Machine-learning estimates, not calculations

fluorite CeO2, P occupying one Ce site paired with Ca on the Ce sublattice at nearest-neighbour distance | surrogate HSE06 | binding energy of the pair in charge state -1: 0.7 eV
wurtzite GaN (P63mc), nearest-neighbor pair of interstitial Ga and a Be_i interstitial | surrogate HSE06 | binding energy of the pair in charge state +1: 0.7 eV
diamond-cubic Ge, B substituting for Ge directly beside the Ni_Ge substitutional defect | ML-estimated HSE06 (remark: shallow levels aren't counted) | transition level above valence band (-1/-3): 0.69 eV
bulk 2H-MoS2, substitutional W on the Mo site next to an interstitial N atom | surrogate HSE06 (remark: shallow levels aren't counted) | position of the +1/0 level above the VBM: 0.56 eV
2H-WS2, titanium in place of one tungsten atom next to a Na_i interstitial | ML-estimated HSE06 | energy released by the reaction Ti_W(-2) + Na_i(+1) → Ti_W–Na_i(-1): 0.98 eV
wurtzite AlN, P_Al-V_Al pair carrying total charge -1 | estimated r2SCAN | activation energy for migration: 3.46 eV
alpha-quartz SiO2 (P3221), substitutional Y on the Si sublattice next to the O vacancy | ML-predicted HSE06 | fixed-charge binding energy for Y_Si(-1) + v_O(0) → Y_Si–v_O(-1): 0.88 eV
zinc-blende GaAs, 1NN complex of Ti substituting for Ga with the P-on-Ga substitution | surrogate HSE06 | association energy for P_Ga(0) + Ti_Ga(0) → P_Ga–Ti_Ga(0): 0.27 eV